Q: What does ML-r²SCAN give for amorphous SiO2/HfO2 with an oxide layer of 50% Mo and 50% V (remark: a learned potential made the glass; this method failed a lab check; the HfO2 is largely crystalline)?
A: The threshold voltage shift ΔV_th is -0.246 V.

Task: estimate the ML-r²SCAN result for largely disordered Pb₃Al/a-HfO₂ (remark: a learned potential made the glass).
Answer: unrelaxed interfacial separation energy per unit area 0.89 J m-2

Q: What does ML-r2SCAN+U give for Y₆PuO₁₂ [P4₁] (remark: without LO-TO splitting)?
A: The top zone-centre optical mode is 683 cm⁻¹.

Q: What does ML-r²SCAN give for a dilute Se solute in Ru (elemental ruthenium) [P6₃/mmc]?
A: The enthalpy of solution from the pure element is 1.92 eV.